Surrogate-model predictions

Compound & Method & Remark & Interfacial work of separation [J/m^2] \\
\hline
rock-salt NaI(100) deposited on tetragonal SrO$_2$(001) & ML-estimated r2SCAN+rVV10 & - & 0.28 \\
P-6m2 TaN(10-10) on Pnnm FeSe2(001) & ML-estimated r2SCAN+rVV10 & this method failed a lab check: work of separation & 0.58 \\
orthorhombic AuSn$_4$(110) deposited on cubic CdTe(100) & ML-estimated r2SCAN+rVV10 & this method failed a lab check: work of separation & 0.69 \\
tetragonal HfH$_2$(101) deposited on tetragonal CuMnAs(001) & ML-estimated r2SCAN+rVV10 & - & 2.56 \\
Cu3Au-type PaIr$_3$(100) deposited on tetragonal YSi$_2$(001) & ML-estimated r2SCAN+rVV10 & - & 6.53 \\
P63/mcm Zr5Si3(0001) on P63/m Si3N4(0001) & ML-estimated r2SCAN+rVV10 & this method failed a lab check: work of separation & 3.99 \\
β-CdUO$_4$(010) deposited on scheelite-type ZrGeO$_4$(001) & ML-estimated r2SCAN+rVV10 & - & 0.85 \\
β-Mo$_2$N(001) deposited on tetragonal CsAgO(110) & ML-estimated r2SCAN+rVV10 & this method failed a lab check: work of separation & 1.08 \\
hexagonal Ti$_3$Se$_4$(10$\bar{1}$0) deposited on monoclinic HfS$_3$(001) & ML-estimated r2SCAN+rVV10 & this method failed a lab check: work of separation & 1.54 \\
orthorhombic BaAg$_2$(011) deposited on trigonal Ho$_2$O$_2$Se(01$\bar{1}$1) & ML-estimated r2SCAN+rVV10 & this method failed a lab check: work of separation & 0.97 \\
tetragonal ZnSnP$_2$(110) deposited on orthorhombic CaZrO$_3$(100) & ML-estimated r2SCAN+rVV10 & - & 1.31 \\
rhombohedral RbLuS$_2$(10$\bar{1}$1) deposited on trigonal MgAl$_2$C$_2$(10$\bar{1}$1) & ML-estimated r2SCAN+rVV10 & - & 0.57 \\